W5Ga6 [No. 121] by ML-r2SCAN meta-GGA → mean phonon frequency 162 cm-1
TiV4Ge2PbO16 [No. 15] by ML-r2SCAN shifted to the HSE06 gap+SOC → birefringence at 589 nm 0.142
LiPtIO6 [No. 2] by ML-r2SCAN meta-GGA → vibrational free energy (100 K) 73.7 meV/atom
CdGa2Se4 [I-4] by ML-r2SCAN+rVV10 → bulk over shear modulus 1.93
Ag2CuNbTe4 [P-42m] by ML-r2SCAN+rVV10 and r2SCAN → largest longitudinal e 0.11 C/m²
CuPtSe4 [No. 10] by ML-r2SCAN meta-GGA → states at Fermi level 0.377 per eV per atom
PdRu [No. 69] by ML-r2SCAN meta-GGA → permittivity at 633 nm (ε2) 35.8
KBe2AlF8 [No. 166] by ML-r2SCAN meta-GGA → electron density of states mass 0.63 m_e
CuDyN4H4 [No. 2] by ML-r2SCAN+rVV10 and r2SCAN → electron polaron mass 1.34 m_e
WPMg14 [No. 123] by ML-r2SCAN meta-GGA → cohesive energy 2.18 eV/atom
C12H10La2S16 [No. 2] by ML-r2SCAN+rVV10 → longitudinal sound speed 3.48 km/s
Li3Sc3HfSe8 [No. 166] by ML-r2SCAN meta-GGA → hole mass (along c) 2.51 m_e